Surrogate-model predictions

Formula & Functional & Remark & Work of separation W$_{sep}$ [J/m^2] \\
\hline
I-42m Cu2CdGeTe4(110) on Fm-3m NdN(100) & ML-estimated r2SCAN+rVV10 & - & 1 \\
orthorhombic Ta$_3$N$_5$(001) with an orthorhombic LaRh(010) overlayer & ML-estimated r2SCAN+rVV10 & this method failed a lab check: work of separation & 2.12 \\
Co(0001) on CaWO4(001) (scheelite structure) & ML-estimated r2SCAN+rVV10 & this method failed a lab check: a work of adhesion's change between two substrates & 0.98 \\
cubic GeTe(100) with a cubic K$_2$PdCl$_6$(100) overlayer & ML-estimated r2SCAN+rVV10 & - & 0.18 \\